Crystal  Symmetry  System  Functional  Remark  Result
RuAl(110) deposited on Co-terminated CoSi(111)  -  -  ML-r2SCAN+rVV10  this method failed a lab check  work of separation 3.8 J/m²
CsCl-type PrHg(100)/cubic ZnS(111)A contact, fit 2  -  -  ML-r2SCAN+rVV10 with HSE06 band edges  this method failed a lab check; 4f levels left out  electron barrier 0.9 eV
Sr8As2Te5  R-3m  -  ML-HSE06+D3  -  formation energy -1.7 eV/atom
orthorhombic Ba1 Mg1 Se2  Cmcm  -  ML-HSE06  -  estimated band gap 2.7 eV
orthorhombic Ga1 In1 S1 Se2 (1 5 0) surface  Cmc2_1  from the bulk band edges  ML-HSE06  -  ionization energy 6.7 eV
In0.6875Al0.3125P/Al0.5Ga0.5As heterojunction grown on In0.125Ga0.875As(001)  -  -  ML-HSE06 + SOC  this method failed a lab check  hole barrier from the first layer into the second -0.3 eV
rhombohedral Ca1 Ga2 Se4  R-3m  -  ML-HSE06+D3  -  estimated band gap 0.9 eV
amorphous As8Ge29Se45Te18  -  -  an ML model of a learned potential  -  density 4.5 g/cm³
rhombohedral Cu2 Ir1 Si1 Zr2  R3m  -  ML-LDA  -  formation energy -0.6 eV/atom
tetragonal As3 Rh1 Zr2  P-4m2  -  ML-r2SCAN  -  estimated band gap 0.0 eV
triclinic In2 O9 Sc4 (1 1 -1) surface  P-1  from the bulk band edges  ML-r2SCAN  -  ionization energy 6.7 eV
hexagonal Li1 Sn1 Y1 (10-10) surface  P6_3mc  -  ML-r2SCAN  -  surface energy 1.1 J/m2
YScO3/La0.5Y0.5Al0.75Ga0.25O3 on SrTiO3(001)  -  -  an ML model of a dielectric-dependent hybrid + SOC  this method failed a lab check  electron barrier from the first layer into the second -0.1 eV
NaLiRh2F12  Cm  (001) surface, from the bulk band edges  ML-HSE06  -  ionization energy 9.8 eV
amorphous Si53Y47 oxynitride with 5% N  -  -  an ML model of a learned potential  -  density 3.8 g/cm³
CaRh2(P2O7)2  P-1  -  ML-r2SCAN  -  electronic permittivity 3.6
BeScAlSnO6  Cc  -  ML-r2SCAN  without LO-TO splitting  highest zone-center phonon frequency 847 cm-1
tetragonal Co5 Sc1 Si1  P4/mmm  -  ML-r2SCAN  -  estimated band gap 0.0 eV
VRh2Al3  P4/mmm  (111) surface  ML-r2SCAN  -  work function 4.5 eV
gold in ruthenium at 500 K  -  -  ML-r2SCAN  -  free energy of segregation to grain boundaries -0.7 eV
Bi3W/a-ZrO2 interface  -  -  ML-r2SCAN  a learned potential made the glass  unrelaxed work of separation 0.2 J/m²
CsVS3  Immm  -  ML-r2SCAN+rVV10  -  bulk modulus 18 GPa
In0.1875Al0.8125As0.5625P0.4375/In0.4375Ga0.5625As0.25P0.75 on InP(110)  -  -  ML-HSE06 + SOC  this method failed a lab check  electron barrier from the first layer into the second -0.4 eV
TaCu15  Cmmm  Cu and Ta on each other's sites, charge: 0  ML-r2SCAN  -  energy to exchange two nearby atoms 0.1 eV